Rough figures, taken from calculations and perturbed at random.

Note that the approximate HSE06 segregation energy (from the interior of Ge) for Se_Ge or Se_Si at the Ge/Si0.25Ge0.75(001) heterointerface (areal density 1.59 × 10¹⁴ cm⁻²) (remark: the alloy is an ordered stand-in) is -0.1 eV.
In the approximate r2SCAN description of the Si0.75Ge0.25/Si(001) heterostructure with an interfacial Ge or Si atom replaced by C (areal density 0.42 × 10¹⁴ cm⁻²) (remark: the alloy is an ordered stand-in), the segregation energy (from the interior of Si) is -0.10 eV.
Next is interstitial Br at the Ge/Si(110) interface (areal density 0.8 × 10¹⁴ cm⁻²) (remark: another sort of site lies lower), where approximate r2SCAN puts the segregation energy (from the interior of Ge) at 0.1 eV.
According to approximate r2SCAN, the segregation energy (from the interior of GaAs) for In in place of Al or Ga at the interface of Al0.5Ga0.5As on GaAs(001) (0.78×10¹⁴ per cm²) equals about -0.11 eV.
In approximate r2SCAN, the segregation energy (from the interior of Ge) associated with interstitial F at the Ge/Si(111) interface (areal density 1.95 × 10¹⁴ cm⁻²) (remark: another sort of site lies lower) is -0.08 eV.
For Mn in place of Al or Ga at the interface of Al0.25Ga0.75As on GaAs(001) (1.56×10¹⁴ per cm²), we find the approximate r2SCAN segregation energy (from the interior of GaAs) to be about 0.05 eV.
System: S in place of As at the interface of Al0.5Ga0.5As on GaAs(001) (1.56×10¹⁴ per cm²); functional: approximate HSE06; segregation energy (from the interior of GaAs): -0.2 eV.
Applied to F as an interstitial at the interface of AlN on GaN(0001) (2.85×10¹⁴ per cm²), approximate HSE06 gives the segregation energy (from the interior of GaN) as about -0.5 eV.
The approximate HSE06 segregation energy (from the interior of In0.5Ga0.5P) for Al in place of Ga or In at the interface of In0.5Ga0.5P on GaAs(001) (1.56×10¹⁴ per cm²) is about 0.11 eV.
For B in place of Ge or Si at the interface of Si0.5Ge0.5 on Ge(001) (1.55×10¹⁴ per cm²) (remark: the alloy is an ordered stand-in), the segregation energy (from the interior of Ge) expected from approximate HSE06 is 0.08 eV.
What does approximate r2SCAN give for the segregation energy (from the interior of Ge) of the Si0.5Ge0.5/Ge(001) interface containing Li interstitials (areal density 0.78 × 10¹⁴ cm⁻²) (remark: the alloy is an ordered stand-in)? -0.05 eV.
Note on C_Sb at the InAs/GaSb(001) interface (areal density 1.33 × 10¹⁴ cm⁻²): segregation energy (from the interior of GaSb) with approximate HSE06 is about -0.05 eV.
